Approximate values from a learned model for known or invented materials (not simulated directly).

| formula | space group | system | functional | remark | result |
|---|---|---|---|---|---|
| P-3m1 Hf2N2S(01-11) on I4/mmm BaO2(001) | - | - | ML-r2SCAN+rVV10 with HSE06 band edges | - | E_v(Hf2N2S) - E_v(BaO2) 1.56 eV |
| tetragonal MnTl3Cl4 | I4/mmm | - | ML-HSE06 | - | predicted bandgap 2.92 eV |
| rhombohedral IrO3 | R-3c | (10-14) slab | ML-r2SCAN | - | E_vac − E_F 6.93 eV |
| BaCa6BiBS9 | Pnma | at 300 K | ML-r2SCAN+rVV10 | - | κ_L (isotopically pure) 1.47 W/m-K |
| Rb2NaCr2F10 | P1 | - | ML-r2SCAN+U | - | bulk modulus K 26.5 GPa |
| Rh2P on In2AsP(001) | - | - | ML-r2SCAN | - | interfacial energy γ 0.90 J/m² |
| β-Al0.25In0.25Ga1.5O3/β-(Al0.75Ga0.25)2O3 heterojunction (substrate: β-AlIn0.25Ga0.75O3(−201)) | - | - | an ML model of a dielectric-dependent hybrid + spin-orbit coupling | this method failed a lab check | E_v(β-Al0.25In0.25Ga1.5O3) - E_v(β-Al1.5Ga0.5O3) 0.52 eV |
| tetragonal MnDySi | P4/nmm | (001) slab | ML-r2SCAN | - | E_vac − E_F 2.77 eV |
| rhombohedral V2Co3O8 | R-3m | interstitial O | ML-r2SCAN with HSE06 band edges | further charges may be stable | (0/1-) defect level above the top of the valence band 2.26 eV |
| tetragonal In2Nb | I4_1/amd | pair of In_Nb and Nb_In antisite defects, charge: 0 | ML-r2SCAN | - | formation energy of a close antisite pair 1.79 eV |
| Al3Ti2Ge3 | P63/mcm | (10-10) surface | ML-r2SCAN | - | E_vac − E_F 4.44 eV |
| orthorhombic GaMgOS | I2_12_12_1 | - | ML-r2SCAN+rVV10 | - | elastic shear modulus 29.1 GPa |
| Mg4Zn7CdHg4S16 | I-4 | - | ML-GW (G₀W₀@r2SCAN) | - | predicted bandgap 2.87 eV |
| KNbO3/PbZrO3 heterojunction (substrate: LaAlO3(001)) | - | - | an ML model of a dielectric-dependent hybrid + spin-orbit coupling | this method failed a lab check | E_c(PbZrO3) - E_c(KNbO3) 1.21 eV |
| monoclinic Ca4Mn3O15Hf3C | Cm | - | ML-r2SCAN+U | - | CBM effective mass 3.4 mₑ |
| IrMg/a-HfSiO4 interface | - | - | ML-r2SCAN | a learned potential made the glass; this method failed a lab check | metal gate effective work function 3.79 eV |